Surrogate-model predictions

At the ML-estimated HSE06 level, Ca at a Ga site next to a W_Ga substitution in wurtzite GaN (remark: shallow levels aren't counted) shows a ε(+1/0) − E_V of 2.38 eV. At the ML-predicted HSE06 level, a complex of F at a site normally held by O and a single Mn interstitial at nearest-neighbour separation in β-Ga2O3 (remark: shallow levels aren't counted) shows a E(+3/+2) − E_VBM of 2.21 eV. At the ML-predicted HSE06 level, calcium replacing a zirconium atom next to gallium replacing an oxygen atom in monoclinic ZrO2 (remark: shallow levels aren't counted) shows a +1/-1 level, VBM-referenced of 3.19 eV. According to estimated HSE06, the 1NN complex of N occupying one O site with In occupying one Al site in α-Al2O3 (remark: shallow levels aren't counted) has a (+3/+1) level measured from the valence band maximum of 1.02 eV.